Output of a DFT surrogate for materials that may not exist (not calculations)

With ML-HSE06, we obtain for RbRa2Bi3O8 (Immm) a predicted VBM–CBM gap of 0.00 eV. Calculations on Sc3ZrGa12 (P4/mmm) with ML-r2SCAN yield an electrical resistivity at 300 K of 16.9 uOhm cm. Calculations on D0a Cu3Al(100) deposited on rhombohedral CaPdF6(01-12) with ML-r2SCAN+rVV10 (remark: this method failed a lab check) yield a W_sep of 3.53 J/m2. With ML-r2SCAN, we obtain for MnMg4 (Fmmm) an enthalpy of formation of 0.07 eV atom⁻¹.